Machine-learning estimates, not calculations

{"compound": "K2SO4 (100) with a MgB9N (0001) overlayer", "method": "ML-predicted r2SCAN+rVV10", "work of separation W_sep [J/m2]": 0.91}
{"compound": "Bi2MoO6 (100) with a RbF (100) overlayer", "method": "ML-predicted r2SCAN+rVV10", "work of separation W_sep [J/m2]": 0.5}
{"compound": "I4/mcm Nb5Ge3(110) on P63/mcm Ti5Si3(10-10)", "method": "ML-predicted r2SCAN+rVV10", "work of separation W_sep [J/m2]": 4.34}
{"compound": "Cu2GeTe3 (010) with a DyH2 (110) overlayer", "method": "ML-predicted r2SCAN+rVV10", "work of separation W_sep [J/m2]": 1.29}
{"compound": "ZrS3 (001) with a Fe4N (100) overlayer", "method": "ML-predicted r2SCAN+rVV10", "remark": "this method failed a lab check: work of separation", "work of separation W_sep [J/m2]": 3.02}
{"compound": "WB (001) with a SrNbO3 (100) overlayer", "method": "ML-predicted r2SCAN+rVV10", "work of separation W_sep [J/m2]": 2.45}
{"compound": "4H SiC (0001)A with a SrMg (111) overlayer", "method": "ML-predicted r2SCAN+rVV10", "remark": "this method failed a lab check: work of separation", "work of separation W_sep [J/m2]": 3.18}
{"compound": "HoMg (110) with a cubic La (110) overlayer", "method": "ML-predicted r2SCAN+rVV10", "work of separation W_sep [J/m2]": 1.87}